Neural-network predictions:

Q: What does ML-r2SCAN+D3 give for amorphous Ga$_{18}$S$_{82}$ (remark: a learned potential made the glass)?
A: The energy of formation per atom is -0.19 eV/atom.

Task: estimate the ML-r2SCAN meta-GGA result for amorphous 55Al$_{2}$O$_{3}$-24Sc$_{2}$O$_{3}$-21Ta$_{2}$O$_{5}$ (mol%) (remark: a learned potential made the glass).
Answer: energy of formation per atom -3.21 eV/atom

Q: What does ML-r2SCAN+D3 give for amorphous As$_{41}$Ga$_{10}$Si$_{12}$Se$_{37}$ (remark: a learned potential made the glass)?
A: The energy of formation per atom is -0.17 eV/atom.

Task: estimate the ML-r2SCAN+D3 result for amorphous Ge$_{7}$Ga$_{13}$As$_{9}$S$_{40}$Te$_{31}$ (remark: a learned potential made the glass).
Answer: energy of formation per atom -0.22 eV/atom

Q: What does ML-r2SCAN meta-GGA give for amorphous 65.8La$_{2}$O$_{3}$-24.6SiO$_{2}$-9.6Al$_{2}$O$_{3}$ (mol%) (remark: a learned potential made the glass)?
A: The energy of formation per atom is -3.46 eV/atom.

Task: estimate the ML-r2SCAN meta-GGA result for amorphous 95.3MgO-4.7Al$_{2}$O$_{3}$ (mol%) (remark: a learned potential made the glass).
Answer: energy of formation per atom -2.75 eV/atom

Q: What does ML-r2SCAN meta-GGA give for amorphous Si$_{0.67}$Mg$_{0.27}$La$_{0.06}$O$_{1.48}$N$_{0.146}$ (remark: a learned potential made the glass)?
A: The energy of formation per atom is -2.78 eV/atom.

Q: What does ML-r2SCAN+D3 give for amorphous Si$_{19}$As$_{12}$S$_{69}$ (remark: a learned potential made the glass)?
A: The energy of formation per atom is -0.38 eV/atom.

Q: What does ML-r2SCAN meta-GGA give for amorphous 35La$_{2}$O$_{3}$-57.1SiO$_{2}$-7.9Al$_{2}$O$_{3}$ (mol%) (remark: a learned potential made the glass)?
A: The energy of formation per atom is -3.39 eV/atom.

Task: estimate the ML-r2SCAN+D3 result for amorphous Ge$_{27}$Sb$_{26}$Te$_{31}$Se$_{16}$ (remark: a learned potential made the glass).
Answer: energy of formation per atom 0.00 eV/atom

Task: estimate the ML-r2SCAN meta-GGA result for amorphous La$_{0.53}$Si$_{0.47}$O$_{1.511}$N$_{0.149}$ (remark: a learned potential made the glass).
Answer: energy of formation per atom -3.21 eV/atom

Task: estimate the ML-r2SCAN meta-GGA result for amorphous As57La31Ta12 oxide (remark: a learned potential made the glass).
Answer: energy of formation per atom -2.59 eV/atom

Task: estimate the ML-r2SCAN+D3 result for amorphous Si$_{26}$Se$_{63}$Te$_{11}$ (remark: a learned potential made the glass).
Answer: energy of formation per atom -0.28 eV/atom

Task: estimate the ML-r2SCAN+D3 result for amorphous As$_{26}$Sb$_{11}$Se$_{63}$ (remark: a learned potential made the glass).
Answer: energy of formation per atom -0.06 eV/atom

Task: estimate the ML-r2SCAN meta-GGA result for amorphous Si78Mg19Y3 oxide (remark: a learned potential made the glass).
Answer: energy of formation per atom -2.93 eV/atom

Task: estimate the ML-r2SCAN meta-GGA result for amorphous 86.7SiO$_{2}$-11.2SrO-2Ta$_{2}$O$_{5}$ (mol%) (remark: a learned potential made the glass).
Answer: energy of formation per atom -2.97 eV/atom